Machine-learning estimates, not calculations

At the estimated r2SCAN+rVV10 level, the monoclinic Y₂Si₂O₇(110)/hexagonal AlN(11-20) interface shows a work of separation of 1.82 J/m².

According to estimated r2SCAN+rVV10, I4/mcm Ir3Si(110) on F-43m ZnS(110) (remark: this method failed a lab check: work of separation) has a work of separation of 1.95 J/m².

At the estimated r2SCAN+rVV10 level, Pt(111) on MoN(0001) (δ-MoN structure) (remark: this method has passed no lab check, and failed one on pairs that react) shows a work of separation of 2.84 J/m².

According to estimated r2SCAN+rVV10, the orthorhombic Y₃Ge₅(001)/tetragonal V₃B₂(100) interface has a work of separation of 3.49 J/m².